According to ML-r2SCAN+rVV10 and r2SCAN, Mg₄OSe₃ in R3m has an electron polaron effective mass of 0.257 m0.
At the ML-DFT-r2SCAN level, Ba7Br2F12 in P-6 shows an electron polaron effective mass of 1.88 m0.
According to ML-DFT-r2SCAN, AsNO5 in C2/c has an electron polaron effective mass of 4.03 m0.
According to ML-DFT-r2SCAN, PtNa₂O₂ in C2/c has an electron polaron effective mass of 2.82 m0.
According to ML-DFT-r2SCAN, La₂SrO₄ in Pnma has an electron polaron effective mass of 2.29 m0.
According to ML-r2SCAN+rVV10 and r2SCAN, LaKSe₂ in R3̄m has an electron polaron effective mass of 1.00 m0.
According to ML-DFT-r2SCAN, Pm₃PrS₆ in P2₁/m has an electron polaron effective mass of 0.98 m0.
At the ML-DFT-r2SCAN level, BaSrMgGa4Si2O13 in R3m shows an electron polaron effective mass of 0.68 m0.
According to ML-DFT-r2SCAN, NbSbO₅ in C2/c has an electron polaron effective mass of 1.22 m0.
At the ML-DFT-r2SCAN level, MgB₂C₂ in Pnnm shows an electron polaron effective mass of 0.77 m0.
According to ML-r2SCAN+rVV10 and r2SCAN, Ta₂Tl₄Se₁₁ in P1̄ has an electron polaron effective mass of 1.58 m0.
At the ML-r2SCAN+rVV10 and r2SCAN level, ZnBa₂P₂ in Ibam shows an electron polaron effective mass of 0.55 m0.
According to ML-DFT-r2SCAN, HfThO₄ in C2/c has an electron polaron effective mass of 3.34 m0.
At the ML-DFT-r2SCAN level, Hg₂ZnO₆S in P1̄ shows an electron polaron effective mass of 0.78 m0.
At the ML-r2SCAN+rVV10 and r2SCAN level, Se16H6Si8Pb2 in C2/m shows an electron polaron effective mass of 1.18 m0.
According to ML-DFT-r2SCAN, LiSrF3 in Pm-3m has an electron polaron effective mass of 2.07 m0.
At the ML-DFT-r2SCAN level, Zn₂AlO₃F in Pnma shows an electron polaron effective mass of 0.51 m0.
According to ML-DFT-r2SCAN, Ca2GaBO5 in Ima2 has an electron polaron effective mass of 0.70 m0.
According to ML-DFT-r2SCAN, ZnB₂O₄ in Cmcm has an electron polaron effective mass of 0.74 m0.
At the ML-r2SCAN+rVV10 and r2SCAN level, SrZnTe₂ in R3̄m shows an electron polaron effective mass of 0.43 m0.
According to ML-DFT-r2SCAN, GeBi4S2O6 in P21 has an electron polaron effective mass of 0.96 m0.
At the ML-r2SCAN+rVV10 and r2SCAN level, Ga₈Cd₃ZnS₁₆ in P1̄ shows an electron polaron effective mass of 0.257 m0.
At the ML-r2SCAN+rVV10 and r2SCAN level, TiGe2H8OF2 in P-43m shows an electron polaron effective mass of 7.9 m0.
According to ML-DFT-r2SCAN, Hg₂CdO₆Se in P1̄ has an electron polaron effective mass of 0.62 m0.